Neural-network predictions for real and hypothetical materials.

Crystal  Symmetry  System  Functional  Remark  Result
monoclinic Ca2Sn2Ge6Mo9Au  C2/m  -  ML-r2SCAN meta-GGA  -  Drude plasma energy ħΩ_p 2.08 eV
GaP  P63mc  (21-30) surface  ML-r2SCAN meta-GGA  -  VBM depth below vacuum 5.47 eV
orthorhombic TaMo2B2(112)  Pmmn  -  ML-r2SCAN meta-GGA  -  WF 4.49 eV
a-Si18Te74Se8  -  -  ML-r²SCAN+D3  a learned potential made the glass  formation energy per atom 0.02 eV per atom
orthorhombic Ca2Ge3Si5  Ibam  -  ML-r2SCAN meta-GGA  -  Drude plasma energy ħΩ_p 5.10 eV
Fe66Ta6B28 metallic glass  -  -  ML-r2SCAN meta-GGA  a learned potential made the glass  density 8.20 g cm⁻³
NaCl-type LuN (100)/orthorhombic InPO4 (112) heterointerface  -  -  ML-r²SCAN+rVV10 with HSE06 band edges  -  E_v(LuN) - E_v(InPO4) 3.19 eV
triclinic Rb2ZrAs2O6  P-1  -  ML-r²SCAN+rVV10  -  effective mass of holes 2.48 m_e